Surrogate-model predictions for real and hypothetical materials (not simulated directly)

When the (10-14) surface of Be3TaBO7 (R-3) is calculated with ML-RPBE, the HCOO adsorption energy using the revised PBE functional of Hammer, Hansen and Nørskov is -0.2 eV.

When Ge_In in TlInS2 (P2_12_12_1, #19) is calculated with an ML model of the study of a defect (r2SCAN+rVV10, against HSE06's band edges) (remark: further charges may be stable), the defect formation energy at mid-gap under the most favorable growth conditions is 0.2 eV.